# Properties predicted by machine learning (not simulated directly)

Crystal; Space group; Theory; Bulk modulus K [GPa]
Cs4KTlBi2; P3; ML-r2SCAN+rVV10; 10.9